In place of calculations or measurements, all entries below give a machine-learned model's estimate of what the named method would yield. Some random noise has been added.

This section concerns a pair made of Si-site As and the B interstitial (As_Si–B_i) in zinc-blende Si0.5Ge0.5 (F-43m, an ordered alloy), whose Eb for neutral defects (positive means attraction) in ML-HSE06 hybrid DFT is 0.78 eV.
The ML-HSE06 hybrid DFT result for the binding energy of the complex (positive = bound) for neutral defects of substitutional In adjacent to substitutional Be in Si-I is about 0.85 eV.
For Sn on Ge's site next to Zr on Si's site in zinc-blende SiGe (F-43m, an ordered alloy), ML-HSE06 hybrid DFT gives the Eb (neutral pair from neutral constituents, positive = bound) as about 1.0 eV.
Method: ML-HSE06 hybrid DFT; property: binding energy E_b for neutral defects (energy released on pairing); structure: the (Ru_Si–Zn_Si) defect complex in diamond cubic Si (Fd3̄m, no. 227); value: 0.69 eV.
For the complex formed when the Pt interstitial joins a vacant site bordered by four Ge in substitutional positions in Si, the sequential binding energy (energy with which the preformed neutral cluster holds one further neutral interstitial) at the ML-HSE06 hybrid DFT level of theory is about 3.6 eV.
We consider a W–Al defect pair (W(i)–Al(i)) in zinc-blende SiGe (F-43m, cubic, ordered alloy structure), for which the ML-HSE06 hybrid DFT association energy (neutral defects, isolated defects minus complex) is 1.0 eV.
Within the ML-HSE06 hybrid DFT approximation, the binding energy of the complex for neutral defects (> 0 is attractive) for As on the Si site paired with Pd on the Ge site in zinc-blende SiGe (ordered alloy phase) takes the value 1.8 eV.
For the binding energy (positive if they attract) (between neutral defects) for the magnesium–fluorine complex (MgSi–FSi) in elemental silicon-I, the ML-HSE06 hybrid DFT value is 3.3 eV.
Going by ML-HSE06 hybrid DFT, the binding energy (positive if they attract) (between neutral defects) for the (Au_{Ge}–N_{Ge}) defect complex in zinc-blende SiGe (modeled as an ordered alloy) should be 0.74 eV.
The value we adopt for the ML-HSE06 hybrid DFT total neutral-cluster binding energy of a vacant site bordered by one Sb and one C in substitutional positions in diamond cubic Si (Fd-3m, #227) is 2.0 eV.
The value we adopt for the ML-HSE06 hybrid DFT binding energy Eb (neutral pair from neutral constituents, > 0 is attractive) of oxygen on the germanium site next to phosphorus on the silicon site in zinc-blende Si0.5Ge0.5 (F-43m, chemically ordered alloy) is about 1.0 eV.
For the Hf-As pair (Hf_i–As_Ge) in zinc-blende Si0.5Ge0.5 (alloy in an ordered configuration), the binding energy (neutral pair from neutral constituents, positive = bound) at the ML-HSE06 hybrid DFT level of theory is 0.4 eV.
The ML-HSE06 hybrid DFT trap binding energy (last interstitial only, all species neutral, positive if trapped) for the Co interstitial added to a vacancy with three Mg on neighbouring lattice sites in germanium is 2.1 eV.
The table lists the ML-HSE06 hybrid DFT interstitial-to-cluster binding energy for the defect in diamond-cubic Ge made by adding interstitial Mo to a vacancy with one B on neighbouring lattice sites (remark: all defects neutral) as 4.2 eV.
